Machine-learning estimates, not calculations

## Pd3Te2(010)/Ba2PbO4(001)
surrogate r²SCAN+rVV10 results
remark: this method failed a lab check: work of separation
work of separation: 0.96 J/m²

## AgGaS2(110)/NdPO4(010)
surrogate r²SCAN+rVV10 results
work of separation: 0.69 J/m²

## Pd2Si(10-10)/BAs(110)
surrogate r²SCAN+rVV10 results
remark: this method failed a lab check: work of separation
work of separation: 1.98 J/m²

## TmTl(100)/GaSb(110)
surrogate r²SCAN+rVV10 results
remark: this method failed a lab check: work of separation
work of separation: 2.08 J/m²

## Pm-3n Nb3Sn(100) on Pcca BiGaO3(001)
surrogate r²SCAN+rVV10 results
remark: this method failed a lab check: work of separation
work of separation: 2.16 J/m²

## Zr5Si3(10-11)/SnS2(0001)
surrogate r²SCAN+rVV10 results
remark: this method failed a lab check: work of separation
work of separation: 3.16 J/m²

## ZrRh3(111)/In(110)
surrogate r²SCAN+rVV10 results
work of separation: 2.98 J/m²

## Sr3SiO5(101)/Ge2As2Te5(0001)
surrogate r²SCAN+rVV10 results
work of separation: 0.67 J/m²